README: all listed values are machine-learned estimates of what the stated method would give and should not be cited as calculations or measurements. Some random noise has been added.

If you need the segregation energy (dopant energy at the best interface site minus that inside the semiconductor) for Al occupying one Si site at the boundary between silicon(001) and a film of PdGa5 (remark: an idealized interface), ML-r²SCAN gives about -1.65 eV.
Within ML-r²SCAN, the interface segregation energy (referenced to the dopant inside the semiconductor, negative if the best interface site attracts it) for an interstitial C atom at the interface that silicon(110) forms with nickel triphosphide (remark: an idealized interface) comes to -1.2 eV.
With ML-r²SCAN, the segregation energy per dopant atom for substitutional B at the plane of contact between copper diselenide and silicon(001) (remark: an idealized interface) is -1.08 eV.
Checked the ML-r²SCAN best-site segregation energy (interface minus semiconductor interior) for titanium nitride (rock salt) on germanium(110) with one Sb atom in place of a host Ge atom at the interface (remark: an idealized interface) and got about -0.95 eV.
When the lanthanum monogermanide (relaxed from COD 7222537)/silicon(111) interface with the Al interstitial (remark: an idealized interface) is treated with ML-r²SCAN, the segregation energy (minimum dopant energy over interface sites minus its energy within the semiconductor) is -2.7 eV.
Next is the W interstitial at the interface of germanium(001) with an overlayer of LaRu2 (remark: an idealized interface), where ML-r²SCAN puts the segregation energy (best interface site versus semiconductor bulk, negative values favour pile-up) at -2.6 eV.
The ML-r²SCAN number for the interface segregation energy (referenced to the dopant inside the semiconductor, negative if the best interface site attracts it) of the Ta interstitial where tantalum hemicarbide meets silicon(001) (remark: an idealized interface) is -1.93 eV.
Applied to an extra N atom between lattice sites at the sodium/silicon(001) interface (remark: an idealized interface), ML-r²SCAN gives the interfacial segregation energy as -1.80 eV.
We consider one Hf atom in an interstitial position at the interface of silicon(001) with an overlayer of dinickel boride (remark: an idealized interface), for which the ML-r²SCAN segregation energy (dopant energy at the best interface site minus that inside the semiconductor) is about -2.0 eV.
In this work, the dopant segregation energy for an interstitial Ti atom at the plane of contact between tantalum digermanide (CrSi2 type) and silicon(110) (remark: an idealized interface) at the ML-r²SCAN level is -2.3 eV.
If you need the segregation energy (minimum dopant energy over interface sites minus its energy within the semiconductor) for an interface between molybdenum and germanium(110) containing the Mg-on-Ge substitution (remark: an idealized interface), ML-r²SCAN gives about -2.36 eV.
Estimated interfacial dopant segregation energy for In occupying one Si site at the silicon(001) face beneath a layer of TaRh3 (remark: an idealized interface) (ML-r²SCAN): -1.4 eV.
The ML-r²SCAN functional places the interface segregation energy for a single Al interstitial placed at the lanthanum-on-silicon(001) interface (remark: an idealized interface) at -2.58 eV.
ML-r²SCAN segregation energy (final minus initial energy as the dopant leaves the semiconductor interior for the best interface site) for the B_i defect at the interface of silicon(001) with an overlayer of B0.9Hf0.1O1.55 (remark: an idealized interface; a learned potential made the glass): -1.3 eV.
For the minimum segregation energy (interface minus semiconductor interior, at the most favourable site) of the Cl interstitial located at the silicon(001)/Be5Au boundary (remark: an idealized interface), ML-r²SCAN yields -3.6 eV.
